{"compound": "SrLi2SiGeO6", "space_group": "P-1", "method": "ML-r2SCAN", "predicted band gap [eV]": 4.89}
{"compound": "La3Pt2CoIn3", "space_group": "P-62m", "method": "ML-r2SCAN", "predicted band gap [eV]": 0.00}
{"compound": "CuLa2Ir16", "space_group": "R3m", "method": "ML-r2SCAN", "predicted band gap [eV]": 0.00}
{"compound": "Rb8Ta6O19", "space_group": "R-3", "method": "ML-r2SCAN", "predicted band gap [eV]": 4.35}
{"compound": "Ba20ZnCu3AgN7", "space_group": "P2", "method": "ML-r2SCAN+rVV10", "predicted band gap [eV]": 0.00}
{"compound": "U2HfCu4Al4", "space_group": "Immm", "method": "ML-r2SCAN", "predicted band gap [eV]": 0.00}
{"compound": "CdSc5O8", "space_group": "F-43m", "method": "ML-r2SCAN", "predicted band gap [eV]": 0.00}
{"compound": "La2PtCu3Sn4", "space_group": "P-4m2", "method": "ML-PBEsol", "predicted band gap [eV]": 0.00}
{"compound": "BaRuP2O7", "space_group": "P21/c", "method": "ML-r2SCAN", "predicted band gap [eV]": 1.92}
{"compound": "Ti3TaRh12", "space_group": "P4/mmm", "method": "ML-r2SCAN", "predicted band gap [eV]": 0.00}
{"compound": "LaY3S4", "space_group": "Pm-3m", "method": "ML-r2SCANh", "predicted band gap [eV]": 0.00}
{"compound": "Cu(O2)F2", "space_group": "C2/m", "method": "ML-r2SCAN", "predicted band gap [eV]": 1.02}